Surrogate-model predictions

Q: What does ML-predicted HSE06 give for As_O with a neighbouring V_O, q = -1 in θ-Al2O3?
A: The activation energy for migration is 4.32 eV.